Estimated by a model fitted to DFT

At the ML-r2SCAN+rVV10 level, tetragonal zirconia(101) with a monoclinic Co2Al9(101) overlayer (remark: this method failed a lab check: work of separation) shows a work per unit area to separate the interface into two free surfaces of 1.6 J/m^2.
At the ML-r2SCAN+rVV10 level, Pnma IrSi(101) on Fm-3m Cu(111) shows a work per unit area to separate the interface into two free surfaces of 3.5 J/m^2.